{"formula": "Al0.5625Ga0.4375As/AlP on AlP0.8125Sb0.1875(001)", "xc": "ML-HSE06+SOC", "remark": "this method failed a lab check", "VBO (Al0.5625Ga0.4375As relative to AlP) [eV]": 0.74}
{"formula": "In0.5625Al0.125Ga0.3125As–InAs1−xPx (x = 0.375) heterointerface, strained to In0.25Al0.75As (001)", "xc": "ML-HSE06+SOC", "remark": "this method failed a lab check", "VBO (In0.5625Al0.125Ga0.3125As relative to InAs0.625P0.375) [eV]": -0.01}
{"formula": "InAs–InxAl1−xAs (x = 0.0625) heterointerface, strained to InP (110)", "xc": "ML-HSE06+SOC", "remark": "this method failed a lab check", "VBO (InAs relative to In0.0625Al0.9375As) [eV]": 0.56}
{"formula": "Al0.625Ga0.375As/Hg0.6875Mg0.3125S on AlAs0.25P0.75(001)", "xc": "ML-HSE06+SOC", "remark": "this method failed a lab check", "VBO (Al0.625Ga0.375As relative to Hg0.6875Mg0.3125S) [eV]": 0.71}